Properties predicted by machine learning:

At the ML-r2SCAN meta-GGA level, MgH₄C₄O₄ [C2/c, No. 15] shows a largest phonon DOS gap of 1467 cm-1.
At the ML-r2SCAN meta-GGA level, Sr₄Nb₂O₉ [P3̄c1, No. 165] shows a largest phonon DOS gap of 30 cm-1.
At the ML-r²SCAN+rVV10 level, CuZn₂GaTe₄ [I4̄2m, No. 121] shows a largest phonon DOS gap of 12 cm-1.
At the ML-r2SCAN meta-GGA level, Cs2BaPa2O7 [I4/mmm] shows a largest phonon DOS gap of 24 cm-1.
At the ML-r²SCAN+U level, BiCoPbO₆ [P4₂nm, No. 102] shows a largest phonon DOS gap of 65 cm-1.
At the ML-r²SCAN+U level, MnTe₂O₅ [P4₂/nbc, No. 133] shows a largest phonon DOS gap of 67 cm-1.
According to ML-r2SCAN meta-GGA, BaHg₂FeH₈ [P3̄m1, No. 164] has a largest phonon DOS gap of 695 cm-1.
According to ML-r2SCAN meta-GGA, Si₈C₆O₇ [P4₂/m, No. 84] has a largest phonon DOS gap of 106 cm-1.
According to ML-r²SCAN+rVV10, VSe3 [P21/m] has a largest phonon DOS gap of 38 cm-1.
At the ML-r2SCAN meta-GGA level, SbGaO₃ [Pnma, No. 62] shows a largest phonon DOS gap of 7 cm-1.
At the ML-r²SCAN+U level, CaZn₂Cr₃B₃O₁₂ [Pnma, No. 62] shows a largest phonon DOS gap of 206 cm-1.
At the ML-r²SCAN+U level, W₄B₆O₁₅ [R3, No. 146] shows a largest phonon DOS gap of 182 cm-1.
According to ML-r²SCAN+rVV10, CaNbO3 [Pnma] has a largest phonon DOS gap of 80 cm-1.
At the ML-r2SCAN meta-GGA level, CdIn₄GaHg₂PSe₇ [P1, No. 1] shows a largest phonon DOS gap of 50 cm-1.
According to ML-r2SCAN meta-GGA, Lu3V4ZnGaC4 [P-6m2] has a largest phonon DOS gap of 161 cm-1.
At the ML-r2SCAN meta-GGA level, Ca₂WO₅ [C2, No. 5] shows a largest phonon DOS gap of 46 cm-1.